Estimated by a model fitted to DFT

## monoclinic HfO2, Be occupying one Hf site and the Nb-on-Hf substitution on neighbouring sites
estimated HSE06 results
binding energy for all-neutral constituents: 2.86 eV

## 4H-SiC (P63mc), one Mg atom in place of a host Si atom as a nearest neighbour of As on the Si sublattice
surrogate HSE06 results
remark: shallow levels aren't counted
0/-1 charge-state transition energy above the VBM: 0.8 eV

## α-Al2O3 (R-3c), Be on Al's site next to Sn on Al's site
surrogate HSE06 results
binding energy (positive if they attract) (Fermi level at the valence band's top): -0.42 eV